Estimates from a network trained on simulations for real and hypothetical materials.

We ran ML-r2SCAN+rVV10 on NaSrAs₃O₉ in P1̄ and found that its mean electron mass is 0.55 electron masses. We ran ML-r2SCAN on Nb₀.₈₄Hf₀.₁₆O₂.₄₂ glass (remark: a learned potential made the glass) and found that its static dielectric constant is 22.2. When Ta₀.₅₉Hf₀.₁₈Nb₀.₁₃Zr₀.₁O₂.₃₆ glass is calculated with ML-r2SCAN with HSE06's shift (remark: a learned potential made the glass; this method failed a lab check), the predicted Tauc gap is 4.53 eV. We ran ML-r2SCAN on BiPtF₇ in P2₁/c and found that its shear modulus is 22.9 GPa.